## CdSe/Cd0.8125Mg0.1875Te, coherently strained to (110)-oriented AlSb
ML-HSE06 + spin-orbit coupling results
remark: this method failed a lab check
barrier height for holes going from CdSe to Cd0.8125Mg0.1875Te: -0.88 eV

## Cd0.1875Mg0.8125S0.6875Te0.3125/Al0.5625Ga0.4375As0.25Sb0.75, coherently strained to (001)-oriented InP
ML-HSE06 + spin-orbit coupling results
remark: this method failed a lab check
barrier height for holes going from Cd0.1875Mg0.8125S0.6875Te0.3125 to Al0.5625Ga0.4375As0.25Sb0.75: -1.52 eV

## Zn0.4375Cd0.5625Se/Al0.5Ga0.5Sb, coherently strained to (110)-oriented GaSb
ML-HSE06 + spin-orbit coupling results
remark: this method failed a lab check
barrier height for holes going from Zn0.4375Cd0.5625Se to Al0.5Ga0.5Sb: -1.30 eV

## GaAs0.5P0.5/Al0.6875Ga0.3125As, coherently strained to (001)-oriented GaAs0.1875P0.8125
ML-HSE06 + spin-orbit coupling results
remark: this method failed a lab check
barrier height for holes going from GaAs0.5P0.5 to Al0.6875Ga0.3125As: 0.08 eV

## In0.1875Ga0.8125As0.625Sb0.375/CdS, coherently strained to (110)-oriented InP
ML-HSE06 + spin-orbit coupling results
remark: this method failed a lab check
barrier height for holes going from In0.1875Ga0.8125As0.625Sb0.375 to CdS: 1.78 eV

## Si0.1875Ge0.8125/Si0.5Ge0.5 on Ge(110)
ML-HSE06 + spin-orbit coupling results
remark: this method failed a lab check
barrier height for holes going from Si0.1875Ge0.8125 to Si0.5Ge0.5: 0.19 eV

## MgS0.5Te0.5/In0.625Ga0.375As0.5625Sb0.4375, coherently strained to (001)-oriented GaSb
ML-HSE06 + spin-orbit coupling results
remark: this method failed a lab check
barrier height for holes going from MgS0.5Te0.5 to In0.625Ga0.375As0.5625Sb0.4375: -1.35 eV

## In0.125Al0.8125Ga0.0625As/Al0.5Ga0.5As0.25P0.75 on GaAs(001)
ML-HSE06 + spin-orbit coupling results
remark: this method failed a lab check
barrier height for holes going from In0.125Al0.8125Ga0.0625As to Al0.5Ga0.5As0.25P0.75: 0.11 eV

## In0.375Ga0.625N/Mg0.1875Zn0.8125O, coherently strained to (0001)-oriented Cd0.1875Zn0.8125O
ML-HSE06 + spin-orbit coupling results
remark: this method failed a lab check
barrier height for holes going from In0.375Ga0.625N to Mg0.1875Zn0.8125O: 0.38 eV

## GaSb/Al0.75Ga0.25As0.8125Sb0.1875, coherently strained to (001)-oriented GaSb
ML-HSE06 + spin-orbit coupling results
remark: this method failed a lab check
barrier height for holes going from GaSb to Al0.75Ga0.25As0.8125Sb0.1875: 0.53 eV

## Al0.125Ga0.875As0.375Sb0.625/In0.3125Al0.6875As0.875P0.125 on InP(001)
ML-HSE06 + spin-orbit coupling results
remark: this method failed a lab check
barrier height for holes going from Al0.125Ga0.875As0.375Sb0.625 to In0.3125Al0.6875As0.875P0.125: 0.81 eV

## InAs0.5625P0.4375/In0.4375Al0.25Ga0.3125As0.4375Sb0.5625, coherently strained to (001)-oriented InAs
ML-HSE06 + spin-orbit coupling results
remark: this method failed a lab check
barrier height for holes going from InAs0.5625P0.4375 to In0.4375Al0.25Ga0.3125As0.4375Sb0.5625: -0.41 eV

## In0.6875Al0.3125As0.875P0.125/In0.375Al0.625As0.5625Sb0.4375, coherently strained to (001)-oriented InP
ML-HSE06 + spin-orbit coupling results
remark: this method failed a lab check
barrier height for holes going from In0.6875Al0.3125As0.875P0.125 to In0.375Al0.625As0.5625Sb0.4375: -0.41 eV

## Al0.125Ga0.875Sb/Cd0.5625Mg0.4375S0.6875Te0.3125 on InAs(001)
ML-HSE06 + spin-orbit coupling results
remark: this method failed a lab check
barrier height for holes going from Al0.125Ga0.875Sb to Cd0.5625Mg0.4375S0.6875Te0.3125: 1.44 eV

## GaAs0.4375P0.5625/Si, coherently strained to (001)-oriented GaP0.875Sb0.125
ML-HSE06 + spin-orbit coupling results
remark: this method failed a lab check
barrier height for holes going from GaAs0.4375P0.5625 to Si: 0.03 eV

## In0.1875Al0.75Ga0.0625N/Al0.625Ga0.375N on GaN(0001)
ML-HSE06 + spin-orbit coupling results
remark: this method failed a lab check
barrier height for holes going from In0.1875Al0.75Ga0.0625N to Al0.625Ga0.375N: 0.06 eV

## GaAs0.75Sb0.25/In0.5625Ga0.4375As on InAs(001)
ML-HSE06 + spin-orbit coupling results
remark: this method failed a lab check
barrier height for holes going from GaAs0.75Sb0.25 to In0.5625Ga0.4375As: 0.29 eV

## Al0.5625Ga0.4375N/In0.25Al0.75N, coherently strained to (0001)-oriented GaN
ML-HSE06 + spin-orbit coupling results
remark: this method failed a lab check
barrier height for holes going from Al0.5625Ga0.4375N to In0.25Al0.75N: -0.18 eV

## Si0.75Ge0.25/Si, coherently strained to (001)-oriented GaAs
ML-HSE06 + spin-orbit coupling results
remark: this method failed a lab check
barrier height for holes going from Si0.75Ge0.25 to Si: 0.13 eV

## In0.1875Al0.1875Ga0.625Sb/In0.0625Al0.25Ga0.6875Sb, coherently strained to (001)-oriented InP
ML-HSE06 + spin-orbit coupling results
remark: this method failed a lab check
barrier height for holes going from In0.1875Al0.1875Ga0.625Sb to In0.0625Al0.25Ga0.6875Sb: 0.07 eV

## Zn0.3125Mg0.6875Te/Hg0.6875Cd0.3125S0.125Se0.0625Te0.8125, coherently strained to (001)-oriented MgS0.125Te0.875
ML-HSE06 + spin-orbit coupling results
remark: this method failed a lab check
barrier height for holes going from Zn0.3125Mg0.6875Te to Hg0.6875Cd0.3125S0.125Se0.0625Te0.8125: -0.70 eV

## In0.0625Ga0.9375As/Al0.25Ga0.75As0.375P0.625, coherently strained to (110)-oriented Ge
ML-HSE06 + spin-orbit coupling results
remark: this method failed a lab check
barrier height for holes going from In0.0625Ga0.9375As to Al0.25Ga0.75As0.375P0.625: 0.38 eV

## In0.3125Ga0.6875Sb/In0.125Al0.875As0.4375Sb0.5625, coherently strained to (001)-oriented GaSb
ML-HSE06 + spin-orbit coupling results
remark: this method failed a lab check
barrier height for holes going from In0.3125Ga0.6875Sb to In0.125Al0.875As0.4375Sb0.5625: 0.66 eV

## GaAs0.5Sb0.5/MgS, coherently strained to (001)-oriented In0.4375Ga0.5625P
ML-HSE06 + spin-orbit coupling results
remark: this method failed a lab check
barrier height for holes going from GaAs0.5Sb0.5 to MgS: 2.54 eV